Surrogate-model predictions for materials that may not exist:

We ran ML-DFT-r2SCAN on glassy Si₀.₆₂Al₀.₂₉B₀.₀₉O₁.₈₁ (remark: a learned potential made the glass) and found that its static dielectric constant is 4.54.